- (4 0 1)-oriented BaPdAs surface [P2_13]: ML-r2SCAN meta-GGA work function 2.99 eV
- (3 3 1)-oriented Ni2VSn surface [Fm-3m]: ML-r2SCAN meta-GGA work function 4.50 eV
- (1 1 0)-oriented La2CuGe2 surface [P4/mbm]: ML-r2SCAN meta-GGA work function 2.96 eV
- Sn2ZnAl [Pmm2], (110) surface: ML-r2SCAN meta-GGA work function 4.26 eV
- (1 1 1)-oriented V5GeGa2 surface [Fmmm]: ML-r2SCAN meta-GGA work function 4.14 eV
- LaCu3Si4 [P4/mmm], (111) surface: ML-r2SCAN meta-GGA work function 4.05 eV
- (0 3 1)-oriented Y3Sr2Ge5 surface [Ibam]: ML-r2SCAN meta-GGA work function 3.21 eV
- HfBe [Cmcm], (010) surface: ML-r2SCAN meta-GGA work function 3.41 eV